Machine-learning estimates for materials that may not exist (not calculations)

ML-r2SCAN meta-GGA run on Ru2ZrIn in P63/mmc, (10-13) surface finished: surface energy σ = 1.71 J/m²
ML-r2SCAN meta-GGA run on MgPd2Zn2 intermetallic in No. 127 finished: estimated VBM–CBM gap = 0.00 eV
ML-r2SCAN meta-GGA run on platinum iridium nitride PtIr3N in No. 221, (100) surface finished: surface energy σ = 1.71 J/m²
ML-r2SCAN+rVV10 run on α-silicon nitride-type silicon nitride (10−10) with an iron(110) overlayer (remark: this method failed a lab check) finished: reversible work per unit area to separate the interface into two free surfaces = 2.99 J/m²
ML-PBE0 run on aluminum tantalum tungsten oxide AlTaWO7 in No. 1 (remark: without LO-TO splitting) finished: highest-frequency Γ mode without LO–TO splitting = 1019 1/cm
ML-r2SCAN meta-GGA run on ZnNiGeO4 in No. 91 finished: effective mass of holes = 5.1 mₑ
ML-r2SCAN meta-GGA run on calcium magnesium telluride Ca3MgTe4 in No. 65 finished: isotropic average of the lattice thermal conductivity tensor at 300 K without isotopic disorder (phonon Boltzmann equation, r2SCAN meta-GGA) = 3.5 W m⁻¹ K⁻¹
ML-r2SCAN+rVV10 with HSE06 band edges run on zinc oxide (11−20) with an iridium(111) overlayer finished: Schottky barrier to the conduction band = 0.43 eV
ML-r2SCAN+U run on NiTi(PO4)2 in No. 11 finished: average electron effective mass = 13.5 mₑ
ML-r2SCAN meta-GGA run on Zr3CuZn3 intermetallic in No. 44, (010) surface finished: surface energy σ = 1.77 J/m²
ML-r2SCAN meta-GGA run on titanium niobium selenide TiNbSe2 in No. 12, (101) surface finished: WF = 3.84 eV
ML-r2SCAN meta-GGA run on rhodium tin phosphide Rh4Sn3P in No. 6, (012) surface finished: WF = 4.57 eV
ML-r2SCAN meta-GGA run on ZrTi2In3Cu3Pt3 in No. 216 finished: free-carrier plasma frequency = 2.13 eV
ML-r2SCAN with HSE06 band edges run on ZrNi2Si2 on BeTe(001) (remark: this method failed a lab check) finished: Schottky barrier to the conduction band = 2.01 eV
ML-r2SCAN+rVV10 run on Sn14H8F6Br2 in P21/c finished: average electron effective mass = 0.50 mₑ
ML-r2SCAN meta-GGA run on La3Cu2Ge4 in C2/m finished: rigidity modulus = 54 GPa
ML-r2SCAN meta-GGA run on silver yttrium fluoride Ag4YF7 in No. 4 finished: rigidity modulus = 9.6 GPa
ML-r2SCAN meta-GGA run on CaCuPt4AuSn in No. 123 finished: K0 = 156 GPa
ML-r2SCAN meta-GGA run on Co alloyed with Ca (T = 550 K) finished: free energy of grain boundary segregation = -1.50 eV
ML-r2SCAN meta-GGA run on copper manganese niobium oxide Cu3Mn2Nb2O12 in No. 12 finished: E_f = -1.90 eV/atom
ML-r2SCAN meta-GGA run on ytterbium nickel germanide YbNiGe2 in No. 71 finished: direction-averaged coefficient of linear thermal expansion (CLTE) at 300 K = 13.4 10⁻⁶/K
ML-r2SCAN+rVV10 run on glassy Ga5C72N7H16 (2.591 g/cm3) (remark: a learned potential made the glass) finished: Young's modulus E = 356 GPa
ML-r2SCAN+rVV10 with HSE06 band edges run on magnesium phosphide (110)/Bi2Al4O9(100) heterostructure finished: valence band offset (film relative to the substrate) = 1.88 eV
ML-r2SCAN+U and HSE06 run on Co2SiO4 in R3 finished: static k value = 7.5
ML-r2SCAN with HSE06 band edges run on ordered CuInSe0.5S1.5 in No. 5, vacancy on the In sublattice (V_In) (remark: further charges may be stable) finished: (0/-1) defect level above the top of the valence band = 0.14 eV
ML-r2SCAN+rVV10 run on I41/amd Mo2N(101) on I4/mcm Ba3SiO5(110) (remark: this method failed a lab check) finished: work per unit area to separate the interface into two free surfaces = 2.06 J/m²
an ML model of a dielectric-dependent hybrid + SOC run on junction between β-Al0.5In0.5GaO3 and β-(Al0.75In0.25)2O3 grown on β-Al0.75In0.25GaO3(010) (remark: this method failed a lab check) finished: conduction band offset (second layer relative to the first layer) = 0.94 eV
ML-r2SCAN+rVV10 run on Mo-terminated dimolybdenum boride (001) with a gold(111) overlayer (remark: this method failed a lab check) finished: reversible work per unit area to separate the interface into two free surfaces = 3.84 J/m²
ML-r2SCAN meta-GGA run on Rb2Ag(BCl4)Cl2 in No. 1 finished: effective mass of holes = 2.58 mₑ
an ML model of the study of a defect (r2SCAN, against HSE06's band edges) run on ZnBeTe2 in P-4m2, interstitial H (remark: further charges may be stable) finished: defect formation energy at mid-gap under the most favorable growth conditions = 1.63 eV
ML-HSE06 hybrid DFT run on glassy Si0.54Y0.46O1.038N0.488 (remark: a learned potential made the glass) finished: estimated gap with tail states = 4.41 eV
ML-r2SCAN meta-GGA run on glassy 47.5SiO2·39.5TiO2·13Al2O3 (remark: a learned potential made the glass) finished: ΔE_form = -2.99 eV/atom